ML estimates (not first-principles results)

Formula; Space group; Method; Elastic stiffness constant C66 [GPa]
tetragonal Dy2Mn2InSn; P4/nmm, tetragonal; ML-r2SCAN; 54
monoclinic NaMg7Zn7CrO16; P2_1, monoclinic; ML-r2SCAN+U; 70